formula	symmetry	theory	result
HfNa5Ag6	Immm, no. 71	ML-r²SCAN	electronic density of states at the Fermi level N(EF) 0.408 per eV per atom
AlSnPdRhSc	P4/nmm, no. 129	ML-r²SCAN	cell volume per atom 17.3 Å^3/atom